Estimates, from a fitted model

ML-estimated forbidden gap [eV]:
K2TaAgSe4 | 2.26
Be3V2O8 | 3.28
MgSc2Te4 | 1.22
B2Mo3O12 | 3.17
BiIn2AlS6 (P21/m) | 1.75
Ga2C4Ba3O14 | 5.40
C4H19Rb17.48Cs1.52Hg7N4S19 (Cmcm) | 2.65
RbLu7O11 | 5.42
SmIO | 4.35
Cd0.28Ga0.8Sb0.72Te0.2 | 0.73
Ni0.99Re0.01O | 3.69
BaPr2SiO6 | 5.16
SrK2GeS4 | 3.76
Ag2BaSiS4 | 2.40
BaCu2Ge0.36Sn0.64Se4 (P31) | 1.64
AgAl0.95Ho0.05Te2 | 2.21
In0.1Ga0.9As | 1.26
Nb0.9V0.1Cu3Se4 | 1.99
PbBiO2Br0.6Cl0.4 (I4/mmm) | 2.43
SmTlSe2 (R-3m) | 1.50
NaSi0.2C0.8NO | 5.21
Eu2H3Br | 2.00
SnBiO2Br (I4/mmm) | 2.15
Sn0.05CuBrBi0.95S2 | 1.02